Compound & Method & Remark & Result \\
\hline
In$_{0.1875}$Ga$_{0.8125}$As$_{0.3125}$Sb$_{0.6875}$/In$_{0.375}$Ga$_{0.625}$Sb heterojunction (substrate: GaSb(001)) & ML-HSE06 with spin–orbit coupling & this method failed a lab check & conduction-band edge of In$_{0.375}$Ga$_{0.625}$Sb above that of In$_{0.1875}$Ga$_{0.8125}$As$_{0.3125}$Sb$_{0.6875}$ 0.26 eV \\
InAs$_{0.875}$Sb$_{0.125}$/Zn$_{0.3125}$Cd$_{0.625}$Mg$_{0.0625}$S$_{0.6875}$Se$_{0.3125}$ heterojunction (substrate: InSb(001)) & ML-HSE06 with spin–orbit coupling & this method failed a lab check & conduction-band edge of Zn$_{0.3125}$Cd$_{0.625}$Mg$_{0.0625}$S$_{0.6875}$Se$_{0.3125}$ above that of InAs$_{0.875}$Sb$_{0.125}$ 0.53 eV \\
In$_{0.75}$Ga$_{0.25}$As/aluminum arsenide heterojunction (substrate: GaAs(001)) & ML-HSE06 with spin–orbit coupling & this method failed a lab check & conduction-band edge of AlAs above that of In$_{0.75}$Ga$_{0.25}$As 0.68 eV \\
indium arsenide/Al$_{0.875}$Ga$_{0.125}$Sb heterojunction (substrate: GaAs(110)) & ML-HSE06 with spin–orbit coupling & this method failed a lab check & conduction-band edge of Al$_{0.875}$Ga$_{0.125}$Sb above that of InAs 0.48 eV \\
InP/Al0.4375Ga0.5625As0.5P0.5 on InP(001) & ML-HSE06 with spin–orbit coupling & this method failed a lab check & conduction-band edge of Al$_{0.4375}$Ga$_{0.5625}$As$_{0.5}$P$_{0.5}$ above that of InP 0.24 eV \\
Si$_{0.71875}$Ge$_{0.28125}$/silicon heterojunction (substrate: GaAs(110)) & ML-HSE06 with spin–orbit coupling & this method failed a lab check & conduction-band edge of Si above that of Si$_{0.71875}$Ge$_{0.28125}$ -0.16 eV \\
Hg0.125Mg0.875S/GaAs0.75P0.25 on GaAs(001) & ML-HSE06 with spin–orbit coupling & this method failed a lab check & conduction-band edge of GaAs$_{0.75}$P$_{0.25}$ above that of Hg$_{0.125}$Mg$_{0.875}$S 0.09 eV \\
In0.5Al0.5As0.9375Sb0.0625/In0.9375Al0.0625P on InAs(110) & ML-HSE06 with spin–orbit coupling & this method failed a lab check & conduction-band edge of In$_{0.9375}$Al$_{0.0625}$P above that of In$_{0.5}$Al$_{0.5}$As$_{0.9375}$Sb$_{0.0625}$ -0.10 eV \\